Rough figures, taken from calculations and perturbed at random

ferroelectric orthorhombic HfO2, substitutional La on the Hf sublattice next to La replacing a Hf atom | approximate HSE06 | neutral-state association energy: 0.52 eV
wurtzite GaN, F_N-Mn_Ga pair | approximate HSE06 | binding energy in the neutral charge state: 1.98 eV